Estimates for ideal, clean interfaces

α-SrBr₂ (110) covered by α-Tl (10-10) | ML-estimated r2SCAN+rVV10 (remark: this method failed a lab check: work of separation) | work of separation per unit area: 0.27 J/m²